Surrogate-model predictions

cubic PdCu3(100) deposited on pyrite CoS2(100) by ML-r²SCAN+rVV10 => work of separation per unit area 2.09 J/m^2
C49 ZrSi2(010) deposited on cubic RbBr(100) by ML-r²SCAN+rVV10 (remark: this method failed a lab check: work of separation) => work of separation per unit area 0.28 J/m^2
body-centered cubic Mo(100) deposited on ferroelectric orthorhombic HfO2(100) by ML-r²SCAN+rVV10 (remark: this method failed a lab check: work of separation) => work of separation per unit area 2.34 J/m^2
orthorhombic Mo2C(101) deposited on cubic spinel ZnAl2S4(111) by ML-r²SCAN+rVV10 (remark: this method failed a lab check: work of separation) => work of separation per unit area 2.56 J/m^2
P63/mmc Mo2GaC(0001) on Fm-3m VH2(111) by ML-r²SCAN+rVV10 => work of separation per unit area 4.95 J/m^2
cubic ScSb(100) deposited on orthorhombic Pd3S(001) by ML-r²SCAN+rVV10 => work of separation per unit area 1.85 J/m^2
cubic Ir(100) deposited on orthorhombic perovskite SrNbO3(010) by ML-r²SCAN+rVV10 => work of separation per unit area 3.34 J/m^2
cubic V3Si(110) deposited on rutile-type IrO2(110) by ML-r²SCAN+rVV10 => work of separation per unit area 5.32 J/m^2
hexagonal MnAs(10-10) deposited on TiO2(101) [P4_2/mnm] by ML-r²SCAN+rVV10 (remark: this method failed a lab check: work of separation) => work of separation per unit area 0.54 J/m^2
Ti(0001) on B-terminated YB2(0001) by ML-r²SCAN+rVV10 (remark: this method has passed no lab check, and failed one on pairs that react) => interface separation energy 6.97 J/m^2
Tl(0001) on Nb2C(01−12) by ML-r²SCAN+rVV10 (remark: this method has passed no lab check, and failed one on pairs that react) => interface separation energy 1.92 J/m^2
cubic LaPd3(111) deposited on B1 ThSe(100) by ML-r²SCAN+rVV10 => work of separation per unit area 1.74 J/m^2
hexagonal NiAs(10-10) deposited on tetragonal NbAs(001) by ML-r²SCAN+rVV10 => work of separation per unit area 3.17 J/m^2
P63/mcm Y5Si3(10-10) on Fm-3m PbS(100) by ML-r²SCAN+rVV10 (remark: this method failed a lab check: work of separation) => work of separation per unit area 2.4 J/m^2
cubic Laves phase YRh2(100) deposited on orthorhombic Pd7Se4(100) by ML-r²SCAN+rVV10 => work of separation per unit area 3.71 J/m^2
hexagonal Ta2AlC(0001) deposited on hexagonal Yb3Si5(10-11) by ML-r²SCAN+rVV10 => work of separation per unit area 3.71 J/m^2